Estimates, from a fitted model

# ML-estimated thermal conductivity [W/(m K)]; ML-estimated Debye temperature Θ_D [kelvins]
Al2MgSSe3 = 2.01 290
AsMnS<sub>3</sub> = 2.80 250
CuCo<sub>1.3</sub>Sn<sub>0.7</sub>S<sub>4</sub> = 2.29 330
Br<sub>4</sub>PbRb<sub>2</sub> = 0.443 120
Ca3.32Sm0.68Bi3 = 1.03 190
F<sub>8</sub>LuNa<sub>2</sub>Y = 3.42 370
Cu<sub>3</sub>NbS<sub>3.02</sub>Se<sub>0.98</sub> = 2.98 280
Cd<sub>2</sub>HoNb<sub>0.98</sub>P<sub>0.02</sub>O<sub>6</sub> = 1.85 390
Na<sub>3</sub>NbSe<sub>4</sub> (I-43m, no. 217) = 0.84 170
Mo6Se8Cs = 1.49 190
LiZn<sub>0.2</sub>Ga<sub>0.8</sub> = 38.8 380
Ga9Co4AsP12 = 5.4 420
AgGe<sub>2</sub>P<sub>3</sub> = 3.79 340
copper diiodide = 1.48 130
AsCs<sub>2</sub>O<sub>4</sub>Rb = 0.84 190
Ag<sub>8</sub>O<sub>6</sub>Si = 1.07 190